Task: estimate the ML-r2SCAN+U result for Magnéli phase Ti7O13.
Answer: estimated dE_g/d ln V 3.09 eV

Task: estimate the ML-DFT (r2SCAN) result for Pr3WO6Br3 [P63/m] (remark: 4f levels left out).
Answer: estimated dE_g/d ln V -0.55 eV

Q: What does ML-r2SCAN+rVV10 give for ordered SnSe0.5Te0.5 [P-3m1]?
A: The estimated dE_g/d ln V is 4.50 eV.

Task: estimate the ML-r2SCAN+rVV10 result for Zn7Se10 [R32].
Answer: estimated dE_g/d ln V -1.41 eV

Task: estimate the ML-DFT (r2SCAN) result for Cu2ZnHfTe4 [I-4].
Answer: estimated dE_g/d ln V 1.49 eV

Q: What does ML-DFT (r2SCAN) give for Ac(HCl)(BCl4)2Cl [P21/m]?
A: The estimated dE_g/d ln V is 0.22 eV.

Q: What does ML-r2SCAN+rVV10 give for C2F7O2I3 [P-1]?
A: The estimated dE_g/d ln V is 0.52 eV.

Task: estimate the ML-r2SCAN+rVV10 result for zinc tellurite [R-3].
Answer: estimated dE_g/d ln V 2.82 eV

Task: estimate the ML-r2SCAN+U result for Mg5MnO6 [C2/m].
Answer: estimated dE_g/d ln V -5.30 eV

Task: estimate the ML-DFT (r2SCAN) result for Ba3Dy2O5Cl2 [I4/mmm] (remark: 4f levels left out).
Answer: estimated dE_g/d ln V 1.66 eV

Task: estimate the ML-DFT (r2SCAN) result for Mg5SrO6 [C2/m].
Answer: estimated dE_g/d ln V -7.22 eV

Task: estimate the ML-r2SCAN+U+rVV10 result for CsCo(NH3)6(BrO4)2Br2 [R-3].
Answer: estimated dE_g/d ln V -0.20 eV